Machine-learning estimates, not calculations

When K on the Si site next to Sb at a Si site in SiGe, ordered as zinc blende (the real alloy is random) is calculated with estimated HSE06, the fixed-charge binding energy (q = -1) is 0.53 eV.
We ran ML-HSE06 on Zn occupying one Ga site next to substitutional La on the Ga site in crystalline InGaZnO4, with Ga and Zn ordered in rows and found that its binding energy of the +1 complex is 0.42 eV.
When Li on Hf's site next to interstitial Na in o-HfO2 (space group Pca21) is calculated with estimated HSE06, the binding energy (positive if they attract) (Li_Hf(-1) + Na_i(+1) → Li_Hf–Na_i(0)) is 1.2 eV.
When the first-neighbour pair formed by the Na_Ga substitutional defect and a single Y atom replacing Ga in wurtzite GaN is calculated with ML-HSE06, the energy gain upon Na_Ga(-2) + Y_Ga(0) → Na_Ga–Y_Ga(-2) is 0 eV.
We ran ML-predicted HSE06 on a complex of a single O atom replacing As and the Ge-on-Ga substitution at nearest-neighbour separation in zinc-blende GaAs and found that its fixed-charge binding energy for Ge_Ga(+1) + O_As(-1) → Ge_Ga–O_As(0) is 1 eV.
We ran ML-predicted HSE06 on Ti substituting for B paired with a Cu interstitial in cubic BN and found that its binding energy (positive if they attract) (Ti_B(0) + Cu_i(0) → Ti_B–Cu_i(0)) is 2.04 eV.
We ran surrogate HSE06 on Ga at a site normally held by Si adjacent to a single Cr atom replacing C in 4H-SiC and found that its complex binding energy with E_F at mid-gap is 0.99 eV.
When strontium on the aluminum site next to substitutional tungsten on the aluminum sublattice in α-Al2O3 is calculated with estimated HSE06, the binding energy (Fermi level at mid-gap) is 0.6 eV.
We ran ML-predicted HSE06 on a single Ga atom replacing O paired with Mn occupying one Mg site at nearest-neighbour distance in rock-salt MgO and found that its fixed-charge binding energy (q = +3) is 1.19 eV.
When the Cu_i defect with interstitial Li as its nearest neighbour in α-quartz SiO2 is calculated with estimated HSE06, the association energy for Cu_i(+2) + Li_i(+1) → Cu_i–Li_i(+3) is -1.48 eV.
When the first-neighbour pair formed by C on the O sublattice and the Nb_Ga substitutional defect in monoclinic Ga2O3 is calculated with ML-HSE06, the charge-conserving binding energy for C_O(0) + Nb_Ga(+1) → C_O–Nb_Ga(+1) is 0.51 eV.
We ran surrogate HSE06 on an extra F atom between lattice sites directly beside a vacancy on the O sublattice in wurtzite ZnO (space group P63mc) and found that its binding energy, neutral complex from neutral partners is 2.14 eV.
When copper at a hafnium site next to manganese on the hafnium site in HfZrO4 (space group Pc) (an ordered alloy) is calculated with ML-estimated HSE06, the binding energy (positive if they attract) (between neutral defects) is 0.73 eV.
We ran estimated HSE06 on substitutional Ti on the Sn site with the F interstitial as its nearest neighbour in tetragonal SnO and found that its energy gain upon Ti_Sn(0) + F_i(-1) → Ti_Sn–F_i(-1) is 0.21 eV.
We ran estimated HSE06 on F at an interstitial site next to the N_i defect in diamond cubic Si (space group Fd-3m) and found that its binding energy (positive if they attract) (F_i(+1) + N_i(-1) → F_i–N_i(0)) is 2.15 eV.